Estimated by a model fitted to DFT

Crystal	Space group	Case	Method	Remark	Result
alpha-quartz SiO₂	-	complex formed by Ga substituting for O and N substituting for O (Ga_O–N_O)	estimated HSE06	-	pair binding energy for Ga_O[+] + N_O[0] → (Ga_O-N_O)[+] (positive means attraction) 2.65 eV
Hf1 O4 Si1	No. 141	complex formed by C in an interstitial position and Mn in an interstitial position (Cᵢ–Mnᵢ)	ML-predicted HSE06	-	pair binding energy for Cᵢ[2−] + Mnᵢ[−] → (Cᵢ-Mnᵢ)[3−] (positive means attraction) 0.62 eV
rutile SnO₂	No. 136	complex formed by Sb substituting for Sn and Ni in an interstitial position (Sb_Sn–Niᵢ)	estimated HSE06	-	pair binding energy for Sb_Sn[+] + Niᵢ[+] → (Sb_Sn-Niᵢ)[2+] (positive means attraction) -0.43 eV
zincite (ZnO)	-	complex formed by As substituting for Zn and Y substituting for Zn (As_Zn–Y_Zn)	estimated HSE06	-	pair binding energy for As_Zn[+] + Y_Zn[+] + e⁻ → (As_Zn-Y_Zn)[+] (positive means attraction) -0.07 eV
wurtzite GaN	-	migration of the Cl_N–V_N pair, +3 charge state	ML-predicted HSE06	-	migration barrier 4.04 eV
monoclinic HfO₂	No. 14	complex formed by Cu in an interstitial position and N in an interstitial position (Cuᵢ–Nᵢ)	estimated HSE06	shallow levels aren't counted	E(2+/+) - E_VBM 2.17 eV
β-Ga₂O₃	No. 12	complex formed by F substituting for O and vanadium in an interstitial position	estimated HSE06	shallow levels aren't counted	E(4+/3+) - E_VBM 1.58 eV
cubic Y₂O₃	No. 206	complex formed by H in an interstitial position and H in an interstitial position (Hᵢ–Hᵢ)	ML-HSE06	-	pair binding energy for Hᵢ[−] + Hᵢ[−] → (Hᵢ-Hᵢ)[2−] (positive means attraction) -0.29 eV